ML-r²SCAN+rVV10 predicts that RbGaSe3 (space group R-3) has a hole effective mass of 1.85 m_e.
ML-r²SCAN+rVV10 predicts that amorphous As35Se47S18 (remark: a learned potential made the glass) has a modulus of elasticity in tension of 14.2 GPa.
ML-r²SCAN+rVV10 predicts that PbScAlS4 (space group P21) has a hole effective mass of 1.05 m_e.
ML-r²SCAN+D4 predicts that Y2Rh2Zn3(11-2) (space group C2/m) has a surface energy γ of 1.34 J/m².
ML-r²SCAN predicts that largely disordered CrAg on amorphous HfO2 with 7 O/nm² between them (remark: a learned potential made the glass) has an unrelaxed W_sep of 2.85 J/m².
ML-r²SCAN with HSE06's shift gives Ga29B13O47.5N10.4 glass (remark: a learned potential made the glass; this method failed a lab check) an estimated E_g (Tauc) of 3.86 eV.
ML-r²SCAN predicts that iron-silicon-boron glass (11 at.% Fe, 56 at.% Si and 33 at.% B) (remark: a learned potential made the glass) has a formation energy of 0.23 eV per atom.
ML-r²SCAN+rVV10 predicts that the Tl(0001)/LaAlO3(11−20) interface (remark: this method failed a lab check) has a work of separation (WoS) of 0.54 J/m².
ML-r²SCAN with HSE06 band edges predicts that WIr in contact with CdS(0001) (remark: this method failed a lab check) has an n-type Schottky barrier height of -0.01 eV.
ML-r²SCAN, quasi-harmonic to first order predicts that sodium azide (space group C2/m) has a mean linear thermal expansion coefficient at room temperature from r2SCAN of 39.6 ppm/K.
ML-r²SCAN gives Sc3HfN4 (space group P-1) a modulus of rigidity (G) of 178 GPa.
ML-r²SCAN+rVV10 gives O and Pt on each other's sites in PtO2 (space group P-3m1) (charge: 0) a defect formation energy E_form of a closely spaced antisite pair of 8.39 eV.
ML-r²SCAN+rVV10 gives aluminum-antimony-tellurium-selenium glass (44 at.% Al, 28 at.% Sb, 9 at.% Te and 19 at.% Se) (remark: a learned potential made the glass) a dens. of 4.62 g cm⁻³.
ML-RPBE gives Y3Lu2Zn5(010) (space group Cmcm) a hydrogen adsorption energy calculated with the RPBE functional of -0.63 eV.
ML-r²SCAN+rVV10 with HSE06 band edges predicts that R-3c GaF3(01-12) on Pnma Sr2Si(001) has a valence band offset of the film with respect to the substrate of -6.42 eV.
ML-r²SCAN+rVV10 with HSE06 band edges gives an interstitial H atom (H_i) in KAgSe (space group Cmcm) (remark: further charges may be stable) a charge-state transition level (0/-) referenced to the VBM of 1.53 eV.
ML-r²SCAN+rVV10 with HSE06 band edges gives a cubic BaSe(100)/PuBr3-type DyCl3(001) stack, lattice match 2 (remark: 4f levels left out) a valence band offset of the film with respect to the substrate of 3.80 eV.
ML-HSE06 predicts that Sn3Ge3Pt2S16(0001) (space group R3m) (from the bulk band edges) has an IP of 6.86 eV.
ML-r²SCAN+rVV10 predicts that Zr25.2Bi9.8O65 glass (remark: a learned potential made the glass) has a dens. of 6.46 g cm⁻³.
ML-r²SCAN predicts that SrRh2(Nb2O7)2 (space group P-1) (at 300 K) has a lattice contribution to thermal conductivity in the isotopically pure limit of 2.96 W m-1 K-1.
ML-r²SCAN+rVV10 with HSE06 band edges gives C on Sb's site in CdSnSbP (space group Cc) (remark: further charges may be stable) a charge-state transition level (0/-) referenced to the VBM of 0.00 eV.
ML-r²SCAN predicts that non-crystalline tungsten-nickel-boron-phosphorus (38 at.% W, 30 at.% Ni, 13 at.% B and 19 at.% P) (remark: a learned potential made the glass) has a dens. of 12.53 g cm⁻³.
ML-HSE06 + spin-orbit coupling predicts that the AlxGa1−xSb (x = 0.4375)/InxAl1−xSb (x = 0.125) interface, strained to InAs (001) (remark: this method failed a lab check) has a conduction band offset of the second layer with respect to the first layer of 0.04 eV.
ML-r²SCAN+rVV10 gives the NiSi2(110)–1L-ZrS2 interface an unrelaxed work of adhesion of 0.39 J/m².